Machine-learning estimates for materials that may not exist:

[ML-DFT-r2SCAN] trigonal MgBrF₆ (P3, No. 143): hole mass = 18.4 m_e